Machine-learning estimates, not calculations

* InGaZnO<sub>4</sub> (space group P2/m), complex of scandium substituting for gallium and a zinc-on-gallium antisite defect, alloy in an ordered configuration: ML-estimated hybrid DFT (HSE06) (remark: shallow levels aren't counted) E(−1/0) - E<sub>VBM</sub> 0.64 eV
* rhombohedral LaAlO3 (space group R-3c), Mn on Al's site next to N on O's site: ML-predicted hybrid DFT (HSE06) (remark: shallow levels aren't counted) E(0/+1) - E<sub>VBM</sub> 1.79 eV
* α-quartz SiO<sub>2</sub>, complex of phosphorus substituting for oxygen and zirconium substituting for silicon: estimated hybrid DFT (HSE06) (remark: shallow levels aren't counted) E(+1/+2) - E<sub>VBM</sub> 1.72 eV
* baddeleyite-type HfO<sub>2</sub>, complex of arsenic substituting for oxygen and tantalum substituting for hafnium: ML-hybrid DFT (HSE06) (remark: shallow levels aren't counted) E(+2/+3) - E<sub>VBM</sub> 1.86 eV
* zinc-blende ZnS (space group F-43m), interstitial C next to interstitial H: ML-hybrid DFT (HSE06) (remark: shallow levels aren't counted) E(−1/0) - E<sub>VBM</sub> 2.08 eV
* beta-Si3N4 (space group P63/m), Ga on Si's site next to interstitial Mn: ML-predicted hybrid DFT (HSE06) (remark: shallow levels aren't counted) E(+1/+2) - E<sub>VBM</sub> 0.76 eV
* ceria (CeO<sub>2</sub>), complex of a cerium-on-oxygen antisite defect and scandium substituting for cerium: ML-predicted hybrid DFT (HSE06) (remark: shallow levels aren't counted) E(+4/+6) - E<sub>VBM</sub> 1.15 eV
* rutile GeO<sub>2</sub> (space group P4<sub>2</sub>/mnm), complex of fluorine substituting for oxygen and a cobalt interstitial defect: surrogate hybrid DFT (HSE06) (remark: shallow levels aren't counted) E(+2/+3) - E<sub>VBM</sub> 1.83 eV
* 4H-SiC (space group P6<sub>3</sub>mc), complex of indium substituting for carbon and sulfur substituting for carbon: ML-estimated hybrid DFT (HSE06) (remark: shallow levels aren't counted) E(0/+1) - E<sub>VBM</sub> 2.93 eV
* α-Al2O3 (space group R-3c), Ca on Al's site next to F on O's site: surrogate hybrid DFT (HSE06) (remark: shallow levels aren't counted) E(+1/+2) - E<sub>VBM</sub> 0.27 eV
* hexagonal BN, complex of beryllium substituting for boron and tungsten substituting for boron: surrogate hybrid DFT (HSE06) (remark: shallow levels aren't counted) E(−1/0) - E<sub>VBM</sub> 4.58 eV
* ZnTe (space group F-43m), P on Te's site next to interstitial Be: ML-estimated hybrid DFT (HSE06) (remark: shallow levels aren't counted) E(−1/+1) - E<sub>VBM</sub> 1.81 eV
* AlN, complex of cadmium substituting for aluminum and tin substituting for aluminum: ML-hybrid DFT (HSE06) (remark: shallow levels aren't counted) E(0/+1) - E<sub>VBM</sub> 0.46 eV
* Si<sub>2</sub>N<sub>2</sub>O (space group Cmc2<sub>1</sub>), complex of gallium substituting for silicon and sodium substituting for silicon: estimated hybrid DFT (HSE06) (remark: shallow levels aren't counted) E(−3/−2) - E<sub>VBM</sub> 3.26 eV
* Si, complex of substitutional sodium and a copper interstitial defect: ML-estimated hybrid DFT (HSE06) (remark: shallow levels aren't counted) E(−1/0) - E<sub>VBM</sub> 1.07 eV
* tetragonal SrTiO<sub>3</sub>, complex of manganese substituting for strontium and a missing oxygen atom: ML-estimated hybrid DFT (HSE06) (remark: shallow levels aren't counted) E(+2/+3) - E<sub>VBM</sub> 1.22 eV
* GaP, complex of a manganese interstitial defect and a native phosphorus interstitial: estimated hybrid DFT (HSE06) (remark: shallow levels aren't counted) E(0/+1) - E<sub>VBM</sub> 1.04 eV
* rutile SnO<sub>2</sub> (space group P4<sub>2</sub>/mnm), complex of hafnium substituting for tin and silicon substituting for tin: surrogate hybrid DFT (HSE06) (remark: shallow levels aren't counted) E(0/+1) - E<sub>VBM</sub> 0.63 eV
* GaN, complex of a beryllium interstitial defect and a lithium interstitial defect: ML-estimated hybrid DFT (HSE06) (remark: shallow levels aren't counted) E(+1/+3) - E<sub>VBM</sub> 2.88 eV
* monoclinic ZrO<sub>2</sub>, complex of germanium substituting for zirconium and a cobalt interstitial defect: ML-hybrid DFT (HSE06) (remark: shallow levels aren't counted) E(−3/−2) - E<sub>VBM</sub> 5.1 eV
* anatase TiO<sub>2</sub> (space group I4<sub>1</sub>/amd), complex of lithium substituting for titanium and a nitrogen interstitial defect: ML-hybrid DFT (HSE06) (remark: shallow levels aren't counted) E(−1/0) - E<sub>VBM</sub> 2.1 eV
* HfZrO4 (space group Pc), F on O's site next to Si on O's site, an ordered alloy: ML-hybrid DFT (HSE06) (remark: shallow levels aren't counted) E(+1/+3) - E<sub>VBM</sub> 2.79 eV
* GaAs, complex of silver substituting for gallium and indium substituting for gallium: estimated hybrid DFT (HSE06) (remark: shallow levels aren't counted) E(−2/−1) - E<sub>VBM</sub> 0.59 eV